HfCaF6 (R-3, no. 148) by ML-DFT (r2SCAN) -> formation enthalpy with spin-orbit coupling -3.77 eV atom⁻¹